ML-DFT (r2SCAN) predicts that the (0001) surface of Al6Cu3SiO14 (space group R32) has a specific surface energy of 1.46 J/m2.
ML-DFT (r2SCAN) predicts that CuFe2HK2S4(010) surface (space group Aem2, no. 39) has a specific surface energy of 0.29 J/m2.